# Estimates from a network trained on simulations for possibly hypothetical materials (not calculations)

PrB2 (P6/mmm, #191) by ML-DFT-r2SCAN => elastic constant C12 55 GPa
Au8Sn (I4/mmm, #139) by ML-DFT-r2SCAN => elastic constant C12 125 GPa
Tb12Ga32Ni3Pd9 (Immm, #71) by ML-DFT-r2SCAN => elastic constant C12 71 GPa
Fr2MnBr4 (I4/mmm, #139) by ML-r²SCAN+U+rVV10 => elastic constant C12 13 GPa
PbFCl-type NdSeF by ML-DFT-r2SCAN => elastic constant C12 66 GPa
AsON (P2_1/c, #14) by ML-DFT-r2SCAN => elastic constant C12 12 GPa
Mo4BeC2 (Cmcm) by ML-DFT-r2SCAN => elastic constant C12 207 GPa
LaMn2Al5 (Immm, #71) by ML-DFT-r2SCAN => elastic constant C12 40 GPa
CrMoF7 (P1, #1) by ML-r²SCAN+U => elastic constant C12 12 GPa
LaNiRuB2 (I-4m2, #119) by ML-DFT-r2SCAN => elastic constant C12 117 GPa
Sr2CdSbAs (Cmc2_1, #36) by ML-r²SCAN+rVV10 => elastic constant C12 26 GPa
La3Al2InCoRh2 (P4/mbm, #127) by ML-DFT-r2SCAN => elastic constant C12 60 GPa
YSc3Zn2 (P4mm, #99) by ML-DFT-r2SCAN => elastic constant C12 36 GPa
Sc4GeSbS2 (P2/m) by ML-r²SCAN+rVV10 => elastic constant C12 45 GPa
Sr2PdZnAs (P21/m) by ML-DFT-r2SCAN => elastic constant C12 32 GPa
Fe2PdAl (Pmmm, #47) by ML-DFT-r2SCAN => elastic constant C12 147 GPa